Machine-learning estimates, not calculations

{"compound": "crystalline InGaZnO4, with Ga and Zn ordered in rows", "system": "nearest-neighbor pair of a tin atom occupying a zinc site and aluminum replacing a gallium atom", "method": "ML-HSE06", "binding energy (positive if they attract) (Al_Ga(0) + Sn_Zn(+2) → Al_Ga–Sn_Zn(+2)) [eV]": 0.03}
{"compound": "m-HfO2", "system": "Nb on Hf's site next to interstitial F", "method": "ML-estimated HSE06", "binding energy when E_F lies at the conduction band's bottom [eV]": -0.03}
{"compound": "zinc-blende GaAs", "system": "O occupying one As site paired with the O interstitial at nearest-neighbour distance", "method": "estimated HSE06", "energy released by the reaction O_As(+1) + O_i(0) → O_As–O_i(+1) [eV]": 0.86}
{"compound": "α-Al2O3", "system": "N on O's site next to Se on O's site", "method": "ML-HSE06", "binding energy of the +3 complex [eV]": 1.4}
{"compound": "zinc-blende GaP", "space_group": "F-43m", "system": "complex of indium at a gallium site and a niobium atom occupying a gallium site", "method": "ML-predicted HSE06", "binding energy (positive if they attract) (In_Ga(0) + Nb_Ga(+1) → In_Ga–Nb_Ga(+1)) [eV]": 0.07}
{"compound": "germanium", "system": "Te on Ge's site next to a vacancy of Ge", "method": "ML-estimated HSE06", "fixed-charge binding energy (q = 0) [eV]": 2.06}
{"compound": "BN", "space_group": "F-43m", "system": "complex of a single Zr atom replacing B and substitutional Mo on the B site at nearest-neighbour separation", "method": "ML-HSE06", "complex binding energy for total charge -1 [eV]": 1.96}
{"compound": "wurtzite GaN", "system": "Cl_i interstitial paired with interstitial F", "method": "ML-predicted HSE06", "binding energy (positive if they attract) (Fermi level at mid-gap) [eV]": 1.3}
{"compound": "3C-SiC", "space_group": "F-43m", "system": "interstitial Cu next to interstitial H", "method": "ML-predicted HSE06", "complex binding energy for total charge 0 [eV]": 1.14}
{"compound": "bixbyite In2O3", "space_group": "Ia-3", "system": "nearest-neighbor pair of a cobalt atom at an interstitial site and a Li_In substitution", "method": "ML-estimated HSE06", "binding energy at E_F = the host's own trapped hole's level [eV]": 1.52}
{"compound": "β-Si3N4", "system": "Ag_Si-Ta_Si pair", "method": "ML-predicted HSE06", "binding energy of the complex formed via Ag_Si(-2) + Ta_Si(+1) → Ag_Si–Ta_Si(-1) [eV]": 1.56}
{"compound": "2H-MoS2", "space_group": "P63/mmc", "system": "Sr on Mo's site next to Zr on Mo's site", "method": "surrogate HSE06", "binding energy for all-neutral constituents [eV]": 1.08}
{"compound": "diamond cubic Si", "space_group": "Fd-3m", "system": "nearest-neighbour pair of interstitial Fe and S substituting for Si", "method": "estimated HSE06", "binding energy (positive if they attract) (S_Si(+1) + Fe_i(+1) → S_Si–Fe_i(+2)) [eV]": 0.31}
{"compound": "monoclinic Ga2O3", "system": "complex of an Al atom occupying a Ga site and W in place of one Ga atom", "method": "estimated HSE06", "binding energy (positive if they attract) (Al_Ga(0) + W_Ga(0) → Al_Ga–W_Ga(0)) [eV]": -0.04}
{"compound": "α-quartz SiO2", "space_group": "P3221", "system": "As_O-Na_i complex", "method": "ML-HSE06", "E_B (neutral) [eV]": 4.89}
{"compound": "wurtzite AlN", "system": "Si in place of one N atom beside Mg replacing an Al atom", "method": "estimated HSE06", "binding energy (Fermi level at mid-gap) [eV]": -0.08}
{"compound": "wurtzite ZnO", "system": "Mg_Zn substitutional defect with Be substituting for Zn as its nearest neighbour", "method": "ML-estimated HSE06", "pair binding energy (Be_Zn(+1) + Mg_Zn(0) → Be_Zn–Mg_Zn(+1)) [eV]": 0}
{"compound": "zinc-blende ZnSe", "system": "Si on Zn's site next to a vacancy of Se", "method": "estimated HSE06", "binding energy of the neutral pair [eV]": 1.51}
{"compound": "rutile TiO2", "system": "1NN complex of the Zr-on-Ti substitution with Al substituting for Ti", "method": "surrogate HSE06", "fixed-charge binding energy (q = +1) [eV]": 0.04}
{"compound": "zinc-blende GaSb", "space_group": "F-43m", "system": "F on Sb's site next to Ta on Ga's site", "method": "surrogate HSE06", "neutral-state association energy [eV]": 0.62}
{"compound": "Hf0.5Zr0.5O2 in hafnia's polar orthorhombic form, with Hf and Zr in alternate (001) planes", "system": "Y on Hf's site next to interstitial Cu", "method": "surrogate HSE06", "pair binding energy (Y_Hf(-1) + Cu_i(+2) → Y_Hf–Cu_i(+1)) [eV]": 0.43}
{"compound": "fluorite CaF2", "system": "Ga occupying one Ca site immediately neighbouring substitutional Hf on the Ca site", "method": "estimated HSE06", "energy gain upon Ga_Ca(-1) + Hf_Ca(-1) → Ga_Ca–Hf_Ca(-2) [eV]": 0.86}
{"compound": "zinc-blende InP", "space_group": "F-43m", "system": "Ge-on-In substitution with Be occupying one In site as its nearest neighbour", "method": "ML-estimated HSE06", "binding energy (Fermi level at the conduction band's bottom) [eV]": 0.23}
{"compound": "Si2N2O", "space_group": "Cmc21", "system": "Cu on Si's site next to interstitial vanadium (V, which isn't a vacancy)", "method": "ML-HSE06 hybrid DFT", "pair binding energy (Cu_Si (q = -2) + vanadium_i (q = +1) -> (Cu_Si-vanadium_i) (q = -1), positive means attraction) [eV]": 3.26}